Surrogate-model predictions

According to ML-r2SCAN+rVV10, tetragonal ditantalum boride (101)/orthorhombic lead bromide (001) (remark: this method failed a lab check: work of separation) has an ideal work of separation (W_sep) of 1.72 J/m^2.
At the ML-r2SCAN+rVV10 level, cubic praseodymium hexaboride (111)/trigonal SrMg₂As₂(0001) (remark: this method failed a lab check: work of separation) shows an ideal work of separation (W_sep) of 0.78 J/m^2.
At the ML-r2SCAN+rVV10 level, hexagonal sodium phosphide (10-10)/trigonal SrGeTeO₆(0001) shows an ideal work of separation (W_sep) of 1.3 J/m^2.
According to ML-r2SCAN+rVV10, K(110) on IrO2(101) (rutile structure) (remark: this method has passed no lab check, and failed one on pairs that react) has a separation work of 1.54 J/m^2.
At the ML-r2SCAN+rVV10 level, orthorhombic Y₃Ge₅(010)/monoclinic hafnium triselenide (001) (remark: this method failed a lab check: work of separation) shows an ideal work of separation (W_sep) of 0.91 J/m^2.
According to ML-r2SCAN+rVV10, P63/mmc Co(10-10) on F-43m ScNiSb(100) (remark: this method failed a lab check: work of separation) has an ideal work of separation (W_sep) of 2.54 J/m^2.
At the ML-r2SCAN+rVV10 level, Fd-3m Si(100) on F-43m CdS(100) shows an ideal work of separation (W_sep) of 1.88 J/m^2.
At the ML-r2SCAN+rVV10 level, spinel magnesium orthogermanate (110)/cubic aluminum arsenide (110) shows an ideal work of separation (W_sep) of 2.27 J/m^2.
According to ML-r2SCAN+rVV10, β-Ta₂N(11-2-1)/indium monoselenide (0001) [P6₃/mmc] (remark: this method failed a lab check: work of separation) has an ideal work of separation (W_sep) of 1.56 J/m^2.
According to ML-r2SCAN+rVV10, P-6m2 GaSe(0001) on Fddd InOF(100) has an ideal work of separation (W_sep) of 0.38 J/m^2.
At the ML-r2SCAN+rVV10 level, fcc silver(111)/layered antiperovskite Na₄OI₂(001) (remark: this method failed a lab check: work of separation) shows an ideal work of separation (W_sep) of 0.38 J/m^2.
At the ML-r2SCAN+rVV10 level, fluorite-type nickel disilicide (111)/hexagonal hafnium(10-11) shows an ideal work of separation (W_sep) of 3.78 J/m^2.
According to ML-r2SCAN+rVV10, hexagonal yttrium diboride (10-10)/hexagonal potassium phosphide (10-10) (remark: this method failed a lab check: work of separation) has an ideal work of separation (W_sep) of 0.96 J/m^2.
At the ML-r2SCAN+rVV10 level, hexagonal niobium diselenide (0001)/cubic YIr₂(111) shows an ideal work of separation (W_sep) of 2.39 J/m^2.
According to ML-r2SCAN+rVV10, cubic zinc aluminate (111)/hexagonal tungsten diselenide (0001) has an ideal work of separation (W_sep) of 0.85 J/m^2.
At the ML-r2SCAN+rVV10 level, monoclinic zinc metavanadate (001)/α-SrBr₂(100) shows an ideal work of separation (W_sep) of 0.97 J/m^2.